Estimated by a model fitted to DFT

| Formula | Symmetry | Case | Theory | Remark | Result |
|---|---|---|---|---|---|
| β-Ga2O3 | C2/m | substitutional Fe on the Ga site and Hf on the Ga sublattice side by side | ML-estimated HSE06 | shallow levels aren't counted | transition level above valence band (+1/0) 3.24 eV |
| 4H-SiC | - | As substituting for C next to a Si_C substitution | ML-HSE06 | shallow levels aren't counted | transition level above valence band (+2/+1) 0.18 eV |
| silicon | - | sodium interstitial beside a vacant silicon site | surrogate HSE06 | shallow levels aren't counted | transition level for +1/0 relative to the VBM 0.23 eV |
| w-AlN | - | S substituting for N as a nearest neighbour of In substituting for Al | ML-HSE06 | shallow levels aren't counted | (+1/0) level measured from the valence band maximum 5.02 eV |
| beta-Si3N4 | P63/m | B_Si-Mn_i complex | ML-predicted HSE06 | shallow levels aren't counted | +2/+1 level relative to the VBM 0.88 eV |
| InGaZnO4 | P2/m | nearest-neighbor pair of a Ta_Zn substitution and Ca replacing a Ga atom, an ordered alloy | ML-estimated HSE06 | shallow levels aren't counted | +2/+1 charge-state transition energy above the VBM 2.69 eV |
| wurtzite GaN | - | manganese atom at an interstitial site beside substitutional hafnium on the gallium sublattice | ML-estimated HSE06 | shallow levels aren't counted | +3/+2 level, VBM-referenced 1.03 eV |
| cubic Y2O3 | - | complex of Ti in place of one Y atom and Y replacing an O atom | ML-HSE06 | shallow levels aren't counted | energy of the +4/+2 transition above the valence band top 2.86 eV |
| sapphire (Al2O3) | - | C at a site normally held by Al directly beside Be occupying one Al site | ML-predicted HSE06 | shallow levels aren't counted | location of ε(-4/-5) above the valence band edge 7.71 eV |
| α-quartz SiO2 | - | As on the Si site next to Li at a Si site | ML-estimated HSE06 | shallow levels aren't counted | location of ε(+2/+1) above the valence band edge 0.43 eV |
| polar orthorhombic HfO2 | - | complex of the O monovacancy and the Be interstitial at nearest-neighbour separation | ML-HSE06 | shallow levels aren't counted | location of ε(+4/+2) above the valence band edge 2.95 eV |
| monoclinic ZrO2 | - | As_O-Hf_Zr complex | ML-HSE06 | shallow levels aren't counted | transition level above valence band (+3/+2) 2.12 eV |
| fluorite CaF2 | - | nearest-neighbor pair of interstitial chlorine and a phosphorus atom occupying a calcium site | ML-HSE06 | shallow levels aren't counted | ε(0/-2) above the valence band maximum 6.86 eV |
| bixbyite In2O3 | Ia-3 | nearest-neighbor pair of an extra, interstitial Cu atom and La replacing an In atom | ML-HSE06 | shallow levels aren't counted | energy of the +2/+1 transition above the valence band top 1.44 eV |
| rutile TiO2 | - | H atom at an interstitial site beside a Br atom occupying an O site | estimated HSE06 | shallow levels aren't counted | +4/+2 ionization level above the VBM 0.43 eV |
| zinc-blende CdTe | - | 1NN complex of Sn substituting for Cd with the Cd_i defect | ML-estimated HSE06 | shallow levels aren't counted | +2/0 level relative to the VBM 1.38 eV |
| hexagonal La2O3 | - | nearest-neighbour configuration of the Al_La substitutional defect and the Fe_i defect | ML-HSE06 | shallow levels aren't counted | thermodynamic charge transition level (+1/0) from the valence band 3.49 eV |
| cubic ZnS | - | Hf at a Zn site next to an extra, interstitial C atom | estimated HSE06 | shallow levels aren't counted | transition level above valence band (0/-1) 3.3 eV |